# A fitted model's guesses for known or invented materials (not simulated directly)

When a rhombohedral KPrS2(0001)/orthorhombic BeSiN2(010) junction is calculated with ML-r2SCAN+rVV10 (remark: this method failed a lab check), the work per unit area to separate the interface into two free surfaces is 0.2 J/m^2. We ran ML-r2SCAN+rVV10 on an orthorhombic SrNbO3(010)/hexagonal AlN(10-10) junction (remark: this method failed a lab check) and found that its work per unit area to separate the interface into two free surfaces is 2.4 J/m^2. When a cubic ScAl3(110)/cubic SrTiO3(100) junction is calculated with ML-r2SCAN+rVV10 (remark: this method failed a lab check), the work per unit area to separate the interface into two free surfaces is 2.1 J/m^2. We ran ML-r2SCAN+rVV10 on a C15 MgCu2(100)/monoclinic Cu2SnS3(010) junction (remark: this method failed a lab check) and found that its work per unit area to separate the interface into two free surfaces is 1.9 J/m^2. We ran ML-r2SCAN+rVV10 on a hexagonal Ti(10-10)/TiO2(110) [P4_2/mnm] junction (remark: this method failed a lab check) and found that its work per unit area to separate the interface into two free surfaces is 3.4 J/m^2. We ran ML-r2SCAN+rVV10 on a CsCl-type NdZn(110)/tetragonal SnO2(110) junction (remark: this method failed a lab check) and found that its work per unit area to separate the interface into two free surfaces is 2.8 J/m^2. We ran ML-r2SCAN+rVV10 on a tetragonal ZrH2(112)/tetragonal Bi2O2Te(101) junction (remark: this method failed a lab check) and found that its work per unit area to separate the interface into two free surfaces is 1.6 J/m^2. We ran ML-r2SCAN+rVV10 on a CsCl-type NdZn(110)/cubic NaCl(110) junction, lattice match 2 (remark: this method failed a lab check) and found that its work per unit area to separate the interface into two free surfaces is 0.6 J/m^2.